Machine-learning estimates, not calculations

Within surrogate r²SCAN+rVV10, RuO<sub>2</sub>(100) [P4<sub>2</sub>/mnm] on a ZnGeAs<sub>2</sub>(110) [I-42d] substrate (remark: this method failed a lab check: work of separation) is found to have an interfacial work of separation of 1.42 J/m2.
Within surrogate r²SCAN+rVV10, MoSi<sub>2</sub>(001) [I4/mmm] on a K<sub>3</sub>OI(100) [Pm-3m] substrate (remark: this method failed a lab check: work of separation) is found to have an interfacial work of separation of 1.56 J/m2.
ScB<sub>2</sub>(10-11) [P6/mmm] on a BaBiO<sub>3</sub>(010) [C2/m] substrate was studied in surrogate r²SCAN+rVV10 (remark: this method failed a lab check: work of separation), where its interfacial work of separation equals 3.63 J/m2.
Within surrogate r²SCAN+rVV10, NbPd<sub>3</sub>(112) [I4/mmm] on an Al<sub>2</sub>O<sub>3</sub>(0001) [R-3c] substrate (remark: this method failed a lab check: work of separation) is found to have an interfacial work of separation of 1.72 J/m2.
Pnma MoO3(100) on C2/m As2Te3(001) was studied in surrogate r²SCAN+rVV10, where its interfacial work of separation equals 0.3 J/m2.
P-6m2 InSe(0001) on I4/mmm Sr4As2O(001) was studied in surrogate r²SCAN+rVV10, where its interfacial work of separation equals 0.44 J/m2.
Within surrogate r²SCAN+rVV10, Hf<sub>3</sub>AlN(001) [Cmcm] on a Ba<sub>3</sub>P<sub>14</sub>(010) [P2<sub>1</sub>/c] substrate (remark: this method failed a lab check: work of separation) is found to have an interfacial work of separation of 2.28 J/m2.
Within surrogate r²SCAN+rVV10, Fm-3m Ca(100) on Fd-3m LaRu2(100) is found to have an interfacial work of separation of 2.07 J/m2.
LaMg<sub>3</sub>(110) [Fm-3m] on a MnGa(001) [P4/mmm] substrate was studied in surrogate r²SCAN+rVV10, where its interfacial work of separation equals 2.46 J/m2.
Within surrogate r²SCAN+rVV10, Im-3m Na(100) on C2/m NbSb2(20-1) is found to have an interfacial work of separation of 1.1 J/m2.
C2/m Nb2Se(100) on I4/mmm MoSi2(001) was studied in surrogate r²SCAN+rVV10, where its interfacial work of separation equals 2.37 J/m2.
Pm-3m Pd3Sn(111) on P6/mmm NbAu2(10-10) was studied in surrogate r²SCAN+rVV10, where its interfacial work of separation equals 4.11 J/m2.
NbSi<sub>2</sub>(10-11) [P6<sub>2</sub>22] on a PtTe<sub>2</sub>(0001) [P-3m1] substrate was studied in surrogate r²SCAN+rVV10, where its interfacial work of separation equals 1.2 J/m2.
TiSi(110) [Pnma] on a NaH(100) [Fm-3m] substrate was studied in surrogate r²SCAN+rVV10 (remark: this method failed a lab check: work of separation), where its interfacial work of separation equals 0.85 J/m2.
Within surrogate r²SCAN+rVV10, Hf<sub>3</sub>Si<sub>2</sub>(100) [P4/mbm] on a HfSi(210) [Pnma] substrate is found to have an interfacial work of separation of 3.1 J/m2.
Within surrogate r²SCAN+rVV10, Ir(100) [Fm-3m] on a NbPd<sub>3</sub>(101) [I4/mmm] substrate is found to have an interfacial work of separation of 5.74 J/m2.
CdP<sub>2</sub>(100) [Pna2<sub>1</sub>] on a Ca<sub>3</sub>Ti<sub>2</sub>O<sub>7</sub>(110) [Cmc2<sub>1</sub>] substrate was studied in surrogate r²SCAN+rVV10, where its interfacial work of separation equals 0.82 J/m2.
TaAs<sub>2</sub>(10-1) [C2/m] on a PdGa(100) [P2<sub>1</sub>3] substrate was studied in surrogate r²SCAN+rVV10, where its interfacial work of separation equals 1.47 J/m2.
PtSn(10-10) [P6<sub>3</sub>/mmc] on a Sr<sub>2</sub>Sn(100) [Pnma] substrate was studied in surrogate r²SCAN+rVV10 (remark: this method failed a lab check: work of separation), where its interfacial work of separation equals 1.65 J/m2.
CaSnO<sub>3</sub>(0001) [R-3] on a Co<sub>3</sub>O<sub>4</sub>(111) [Fd-3m] substrate was studied in surrogate r²SCAN+rVV10, where its interfacial work of separation equals 1.82 J/m2.
Within surrogate r²SCAN+rVV10, NdCd(111) [Pm-3m] on a Be(10-10) [P6<sub>3</sub>/mmc] substrate is found to have an interfacial work of separation of 2.31 J/m2.
Within surrogate r²SCAN+rVV10, ScS(100) [Fm-3m] on a K<sub>3</sub>AuO(100) [Pm-3m] substrate (remark: this method failed a lab check: work of separation) is found to have an interfacial work of separation of 0.39 J/m2.
Within surrogate r²SCAN+rVV10, HfTe<sub>2</sub>(0001) [P-3m1] on a Zr(0001) [P6<sub>3</sub>/mmc] substrate is found to have an interfacial work of separation of 1.67 J/m2.
Within surrogate r²SCAN+rVV10, Sr<sub>2</sub>Sn(100) [Pnma] on a Ca<sub>3</sub>Ti<sub>2</sub>O<sub>7</sub>(110) [Cmc2<sub>1</sub>] substrate is found to have an interfacial work of separation of 1.16 J/m2.